Estimates, from a fitted model

Columns: ML-estimated a-axis lattice constant [Å]; ML-estimated bulk modulus [GPa]; ML-estimated volume per atom V₀ [Å³]
Tm3Co29Si4Cd10 [P4/nmm]: 7.6 143 13.8
SmCo₀.₄₆₈Bi₂.₀₈Rh₀.₃₁₂ [P4/nmm]: 5.60 75 25
Ag₀.₅₃Mn₀.₀₁₀₈Fe₀.₅₂₉₂Ti₂.₀₅O₄ [Fd3̄m]: 9.0 166 11.4
HfCu2Si2 [I4/mmm]: 3.72 145 14.2
Rb₂GeH₆ [Fm3̄m]: 9.0 12.5 16.2
Mn₃In₁₈Au₂ [Fd3̄m]: 10.2 55 23
ZnPdSeO₆ [P3̄1c]: 4.83 140 10.7
Ce₂InAu₂ [P4/mbm]: 7.9 73 25
Mn₂ZnCoO₄ [Fm3̄m]: 4.66 153 10.8
Cd3Se2Cl2 [I213]: 10.6 36.0 26
SmFe₄Co₃O₁₂ [Im3̄]: 7.6 208 10.0
YbMnGa [P6₃/mmc]: 4.96 61 20
W₃Tl [Pm3̄n]: 5.25 236 16.7
In3Se2 [I4/mmm]: 5.81 33.7 27
Ba2Hf [I4/mmm]: 4.65 15.6 44
Ca2.98Sr0.02Zn2Cu2P4 [P-3m1]: 4.01 73 18.9